Properties predicted by machine learning (not first-principles results)

We ran ML-r2SCAN+rVV10 with HSE06 band edges on CoAl(110) on MgF2(110) (rutile structure) and found that its n-type SBH is 2.85 eV. When Fe (110) deposited on fluorite-structured PbF<sub>2</sub> (111) is calculated with ML-r2SCAN+rVV10 with HSE06 band edges, the n-type SBH is 2.25 eV. When Al(111) on SrHfO3(001) (orthorhombic perovskite structure) is calculated with ML-r2SCAN+rVV10 with HSE06 band edges, the n-type SBH is 1.36 eV. When CuAu (101) deposited on Ca-terminated orthorhombic perovskite-structured CaZrO<sub>3</sub> (010) is calculated with ML-r2SCAN+rVV10 with HSE06 band edges, the n-type SBH is 2.45 eV. We ran ML-r2SCAN+rVV10 with HSE06 band edges on Tl (0001) deposited on lithium niobate-structured LiTaO<sub>3</sub> (10−10) and found that its n-type SBH is 1.06 eV. We ran ML-r2SCAN+rVV10 with HSE06 band edges on Pd(001) on Y2SiO5(−111) (X2 oxyorthosilicate structure) and found that its n-type SBH is 3.60 eV. When Au (111) deposited on fluorite-structured CaF<sub>2</sub> (111) is calculated with ML-r2SCAN+rVV10 with HSE06 band edges, the n-type SBH is 4.79 eV. When Ir (001) deposited on scheelite-structured CaMoO<sub>4</sub> (112) is calculated with ML-r2SCAN+rVV10 with HSE06 band edges, the n-type SBH is 1.19 eV.